Machine-learning estimates for materials that may not exist (not first-principles results):

W2OS3 (P-6m2), neutral vacant O site (Va_O), in the oxygen-rich limit
functional: ML-r2SCAN+rVV10
variation of the total magnetic moment: 0.00 μ_B

LuNbO3 (Pbca), neutral vacant Lu site (Va_Lu), in the lutetium-rich limit
functional: ML-DFT (r2SCAN)
variation of the total magnetic moment: 1.20 μ_B

BaRu4B4 (P4_2/n), neutral vacant Ru site (Va_Ru), in the ruthenium-rich limit
functional: ML-DFT (r2SCAN)
variation of the total magnetic moment: 0.01 μ_B

calcium magnesium silicide (CaMgSi) (Pnma), neutral vacant Ca site (Va_Ca), in the calcium-rich limit
functional: ML-DFT (r2SCAN)
variation of the total magnetic moment: 0.00 μ_B